SrSn2O2N2 (R-3m) was studied in ML-r²SCAN, where its magnetic moment equals 0.00 μB per atom.
Within ML-r²SCAN, Sr2ZnIrO6 (I4/m) is found to have a magnetic moment of 0.00 μB per atom.